This document contains no calculations or measurements, only machine-learned estimates of what each named method would give. Some random noise has been added.

The entry for zinc occupying one Ge site at the interface that Ge(001) forms with Ga (remark: an idealized interface) records the ML-estimated r2SCAN interface segregation energy (referenced to the dopant inside the semiconductor, negative if the best interface site attracts it) as -0.3 eV.
For a vacancy of O next to Se on O's site in InGaZnO4 (P2/m, an ordered alloy), the ML-estimated HSE06 pairing energy (neutral pair from neutral constituents, positive if bound) is 0.3 eV.
Our ML-estimated r2SCAN estimate of the minimum segregation energy (interface minus semiconductor interior, at the most favourable site) for an interface between CoSi₂ and Ge(110) containing an interstitial sodium atom (remark: an idealized interface) is -0.7 eV.
With exchange and correlation described by ML-estimated HSE06, the binding energy of the complex (neutral pair from neutral constituents, positive if bound) for the tin-rhenium pair (Sn_Zn–Re_Zn) in zincblende ZnS is 1.5 eV.
ML-estimated r2SCAN+rVV10 predicts the relaxed work of separation (impurity left on the energetically preferred surface) for the Nb(110)/NbB(111) interface after the addition of 0.19 ML of chlorine (remark: this method has passed no lab check, and failed one on pairs that react) to be about 3.1 J/m^2.
At the ML-estimated r2SCAN level, the bulk-to-interface segregation energy for gallium on the Si sublattice at the interface that Si(110) forms with ScSn₂ (remark: an idealized interface) is about -0.80 eV.
ML-estimated HSE06 predicts the binding energy Eb (neutral pair from neutral constituents, positive = bound) for Li on Ge's site next to interstitial Sc in zinc-blende SiGe (F-43m, an ordered alloy) to be about 3.1 eV.
The value we adopt for the ML-estimated r2SCAN segregation energy of an interstitial tungsten atom at the interface between TiCu₂Al (relaxed from COD 1541231) and Si(111) (remark: an idealized interface) is about -2.9 eV.
The value we adopt for the ML-estimated r2SCAN dopant segregation energy of zinc at a site normally held by Si at the SiGe(001) face beneath a layer of Mo₂C (remark: an idealized interface) is -1.4 eV.
